amorphous Ni62Al38 oxynitride with 39% N | ML-r²SCAN (remark: a learned potential made the glass) | static relative permittivity ε_r: 12.7
GaScLa2O6 (P21/c, #14), neutral oxygen vacancy, O-rich conditions | ML-r²SCAN | formation energy: 6.08 eV
amorphous W53Al30Hf17 oxynitride with 17% N | ML-r2SCAN+rVV10 (remark: a learned potential made the glass) | formation energy per atom: -2.42 eV atom⁻¹
amorphous Hf62La17Nb13Na8 oxide | ML-r²SCAN (remark: a learned potential made the glass) | static relative permittivity ε_r: 20.0
YLa15Si24O72 (P1, #1), (111) surface | ML-r²SCAN | surface energy σ: 1.01 J/m^2
zirconium aluminum oxynitride glass (Al/(Zr+Al) = 0.42, N/(N+O) = 0.36) | ML-r2SCAN with HSE06's shift (remark: a learned potential made the glass; this method failed a lab check) | predicted band gap energy by the Tauc method: 3.55 eV
Bi2TlAu2 (Cmmm, #65), (010) surface | ML-RPBE | RPBE-calculated hydrogen adsorption energy ΔE_H*: 0.50 eV
CdAl2SiN4 (Pc) | ML-HSE06 | E_form: -1.05 eV atom⁻¹
GaAs/In0.1875Al0.0625Ga0.75As on InP(001) | ML-HSE06 + spin-orbit coupling (remark: this method failed a lab check) | conduction band offset (In0.1875Al0.0625Ga0.75As relative to GaAs): -0.07 eV
WSe2 monolayer with an Al0.7Dy0.3O1.5 overlayer | ML-r2SCAN with hybrid band edges (remark: a learned potential made the glass; this method failed a lab check; 4f levels left out) | conduction-band offset ΔE_c (barrier for electrons): 1.91 eV
Ir2P/BeTe(110) contact | ML-r²SCAN | specific interface energy γ_i: 1.00 J/m^2
Na3SbO3 (I-43m, #217), substitutional magnesium on the sodium site | ML-HSE06 (remark: further charges may be stable) | (0/+) defect level above the top of the valence band: 3.00 eV